Nd2Zn2In3 (Cmcm) by ML-r2SCAN => square root of the mean-square Fermi velocity 5.16 ×10⁵ m/s